# Output of a DFT surrogate

[ML-r2SCAN+rVV10] TiAl(101) on top of V2C(111) (ζ-Fe2N structure) (remark: this method failed a lab check): interface separation energy = 3.71 J m⁻²
[ML-r2SCAN+rVV10] Ir(001) on top of Ta2C(01−11) (anti-CdI2 structure) (remark: this method failed a lab check): interface separation energy = 5.43 J m⁻²
[ML-r2SCAN+rVV10] Ru(0001) on Ti2N(101) (anti-rutile structure) (remark: this method failed a lab check): interface separation energy = 3.93 J m⁻²
[ML-r2SCAN+rVV10] TiN(001) on top of LaAlO3(11−20) (rhombohedral perovskite structure) (remark: this method failed a lab check): interface separation energy = 1.13 J m⁻²
[ML-r2SCAN+rVV10] Re(0001) on Al-ended Ti3AlC2(0001) (312 MAX structure) (remark: this method failed a lab check): interface separation energy = 4.22 J m⁻²
[ML-r2SCAN+rVV10] Al(111) on top of V-terminated SrVO3(001) (cubic perovskite structure) (remark: this method failed a lab check): interface separation energy = 1.79 J m⁻²
[ML-r2SCAN+rVV10] Y(0001) on top of Sr-terminated SrVO3(001) (cubic perovskite structure) (remark: this method failed a lab check): interface separation energy = 1.91 J m⁻²
[ML-r2SCAN+rVV10] Tl(0001) on top of PdCoO2(01−12) (delafossite structure) (remark: this method failed a lab check): interface separation energy = 1.33 J m⁻²
[ML-r2SCAN+rVV10] Al(111) on top of ZnGa2O4(001) (spinel structure) (remark: this method failed a lab check): interface separation energy = 1.43 J m⁻²
[ML-r2SCAN+rVV10] Pb(111) on MoC(10−10) (tungsten carbide structure) (remark: this method failed a lab check): interface separation energy = 1.66 J m⁻²
[ML-r2SCAN+rVV10] CuZn(110) on top of CdF2(110) (fluorite structure) (remark: this method failed a lab check): interface separation energy = 1.06 J m⁻²
[ML-r2SCAN+rVV10] Pd(111) on top of TiO2(001) (brookite structure) (remark: this method failed a lab check): interface separation energy = 1.24 J m⁻²
[ML-r2SCAN+rVV10] Au(111) on top of V-terminated SrVO3(001) (cubic perovskite structure) (remark: this method failed a lab check): interface separation energy = 0.96 J m⁻²
[ML-r2SCAN+rVV10] RuAl(110) on KBr(110) (rock salt structure) (remark: this method failed a lab check): interface separation energy = 0.50 J m⁻²
[ML-r2SCAN+rVV10] Zn(0001) on top of MoB2(01−12) (rhombohedral MoB2 structure) (remark: this method failed a lab check): interface separation energy = 2.52 J m⁻²
[ML-r2SCAN+rVV10] Au(111) on top of Sn-terminated Ti2SnC(0001) (211 MAX structure) (remark: this method failed a lab check): interface separation energy = 1.92 J m⁻²
[ML-r2SCAN+rVV10] Mo(110) on top of HfN(110) (rock salt structure) (remark: this method failed a lab check): interface separation energy = 4.14 J m⁻²
[ML-r2SCAN+rVV10] Rh(001) on top of Sn-terminated Zr2SnC(0001) (211 MAX structure) (remark: this method failed a lab check): interface separation energy = 4.35 J m⁻²
[ML-r2SCAN+rVV10] AgMg(110) on top of ZnWO4(010) (wolframite structure) (remark: this method failed a lab check): interface separation energy = 1.01 J m⁻²
[ML-r2SCAN+rVV10] Rh(001) on top of LiYF4(112) (scheelite structure) (remark: this method failed a lab check): interface separation energy = 0.63 J m⁻²
[ML-r2SCAN+rVV10] W(110) on top of SnO(001) (litharge structure) (remark: this method failed a lab check): interface separation energy = 1.85 J m⁻²
[ML-r2SCAN+rVV10] Ir(001) on top of Hf-terminated SrHfO3(010) (orthorhombic perovskite structure) (remark: this method failed a lab check): interface separation energy = 1.87 J m⁻²
[ML-r2SCAN+rVV10] TiN(001) on V-ended VB2(0001) (aluminium diboride structure) (remark: this method failed a lab check): interface separation energy = 3.24 J m⁻²
[ML-r2SCAN+rVV10] Al3Sc(111) on top of TaN-terminated Ta2N(−12−11) (ε-Fe2N structure) (remark: this method failed a lab check): interface separation energy = 3.12 J m⁻²
[ML-r2SCAN+rVV10] Pb(111) on top of BaF2(111) (fluorite structure) (remark: this method failed a lab check): interface separation energy = 0.29 J m⁻²
[ML-r2SCAN+rVV10] Sr(111) on top of YAlO3(001) (orthorhombic perovskite structure) (remark: this method failed a lab check): interface separation energy = 1.17 J m⁻²
[ML-r2SCAN+rVV10] Sc(0001) on top of Ta-terminated TaN(10−11) (tungsten carbide structure) (remark: this method failed a lab check): interface separation energy = 3.66 J m⁻²
[ML-r2SCAN+rVV10] Ti(0001) on top of ZrO2(001) (baddeleyite structure) (remark: this method failed a lab check): interface separation energy = 3.09 J m⁻²
[ML-r2SCAN+rVV10] Cu(001) on Ti-ended Ti2GaC(0001) (211 MAX structure) (remark: this method failed a lab check): interface separation energy = 4.29 J m⁻²
[ML-r2SCAN+rVV10] La(001) on top of WC-terminated W2C(110) (ζ-Fe2N structure) (remark: this method failed a lab check): interface separation energy = 3.41 J m⁻²
[ML-r2SCAN+rVV10] Bi(0001) on In2O3(11−20) (corundum structure) (remark: this method failed a lab check): interface separation energy = 0.56 J m⁻²
[ML-r2SCAN+rVV10] Sb(0001) on top of Ti-terminated Ti2AlN(0001) (211 MAX structure) (remark: this method failed a lab check): interface separation energy = 2.17 J m⁻²